Approximate values from a learned model for possibly hypothetical materials (not simulated directly):

[ML-r2SCAN+U+rVV10] (101)-oriented Cs3FeI5 surface (I4/mcm, #140): E_vac − E_VBM = 5.35 eV
[ML-r²SCAN] (11-1)-oriented FeCo2ScO6 surface (C2/c, #15): E_vac − E_VBM = 5.70 eV